# Estimates from a network trained on simulations for possibly hypothetical materials

LiCrGaNi6O14 (P-1)
functional: ML-r²SCAN+U and HSE06
static dielectric constant: 12.4

ordered Bi$_{2}$Te$_{2.5}$Se$_{0.5}$ (Cm, No. 8)
functional: ML-r²SCAN+rVV10
static dielectric constant: 85

La6WO12 (P-1)
functional: ML-r²SCAN
static dielectric constant: 26.2

BaSr2O(VO4)2 (C2)
functional: ML-r²SCAN+U and HSE06
static dielectric constant: 10.5

TmTaO4 (I41md)
functional: ML-HSE06
static dielectric constant: 33.0

Mo$_{2}$SmTlO$_{8}$ (Pbcn, No. 60)
functional: ML-r²SCAN+U and HSE06
static dielectric constant: 12.8

SnPd$_{2}$SrS$_{4}$ (I222, No. 23)
functional: ML-r²SCAN
static dielectric constant: 18.2

Mn$_{12}$RbCsO$_{24}$ (P1, No. 1)
functional: ML-r²SCAN+U, with HSE06's ε∞
static dielectric constant: 11.4

In$_{2}$BeSm$_{3}$Si$_{7}$N$_{15}$ (P$\bar{1}$, No. 2)
functional: ML-r²SCAN
static dielectric constant: 16.4

AgGdSe$_{2}$O$_{8}$ (C2/m, No. 12)
functional: ML-r²SCAN+U and HSE06
static dielectric constant: 9.1

Al$_{6}$Ti$_{3}$MgSr$_{2}$O$_{18}$ (P2$_{1}$/c, No. 14)
functional: ML-r²SCAN and HSE06
static dielectric constant: 10.6

KLi$_{7}$Cd$_{4}$GeW$_{7}$O$_{31}$ (C2/c, No. 15)
functional: ML-r²SCAN
static dielectric constant: 11.6

Gd$_{2}$Sc$_{5}$YLa$_{8}$O$_{24}$ (P$\bar{1}$, No. 2)
functional: ML-r²SCAN
static dielectric constant: 31.6

RuNiAcO$_{6}$ (P312, No. 149)
functional: ML-r²SCAN+U and HSE06
static dielectric constant: 19.6

PaLiKS$_{3}$ (Cmcm, No. 63)
functional: ML-r²SCAN
static dielectric constant: 11.6

half-Heusler SnNiTh
functional: ML-r²SCAN and r²SCAN+rVV10
static dielectric constant: 29.7